AgRhO2 (space group No. 110), rhodium self-interstitial by ML-HSE (remark: further charges may be stable) -> (1+/0) CTL above the VBM 1.1 eV
Ag2InGaO4 (space group P-3m1), Sr on Ag's site by ML-r2SCAN with HSE06 band edges (remark: further charges may be stable) -> (1+/0) CTL above the VBM 1.7 eV
Cu2Al2TeSe3 (space group C2), Ni on Cu's site by ML-HSE (remark: further charges may be stable) -> (1+/0) CTL above the VBM 0.5 eV
magnesium diselenite (space group No. 60), fluorine on the oxygen site by ML-r2SCAN with HSE06 band edges (remark: further charges may be stable) -> (1+/0) CTL above the VBM 2.2 eV
ZrO2 (space group Pca21), C on O's site by ML-r2SCAN with HSE06 band edges (remark: further charges may be stable) -> (1+/0) CTL above the VBM 2.9 eV
MgSr3Te4 (space group No. 215), aluminum on the magnesium site by ML-HSE (remark: further charges may be stable) -> (1+/0) CTL above the VBM 2.6 eV
alumina (space group No. 167), yttrium on the aluminum site by ML-r2SCAN with HSE06 band edges (remark: further charges may be stable) -> (1+/0) CTL above the VBM 1.0 eV
GaAl3N4 (space group No. 31), oxygen on the nitrogen site by ML-r2SCAN with HSE06 band edges (remark: further charges may be stable) -> (1+/0) CTL above the VBM 4.7 eV
sodium monophosphide (space group No. 19), sulfur on the phosphorus site by ML-DD-RSH-CAM (remark: further charges may be stable) -> (1+/0) CTL above the VBM 0.8 eV
AgGeSbO5 (space group C2/c), W on Sb's site by ML-r2SCAN with HSE06 band edges (remark: further charges may be stable) -> (1+/0) CTL above the VBM 2.1 eV
Mg3Zn2CuSi3O12 (space group No. 21), antisite magnesium on the copper sublattice by ML-HSE (remark: further charges may be stable) -> (1+/0) CTL above the VBM 2.0 eV
Hf3TiO8 (space group No. 2), niobium on the hafnium site by ML-HSE (remark: further charges may be stable) -> (1+/0) CTL above the VBM 3.6 eV